- cubic TcRh [#221]: ML-DFT (r2SCAN) (remark: without LO-TO splitting) highest optical phonon frequency at Γ 179 1/cm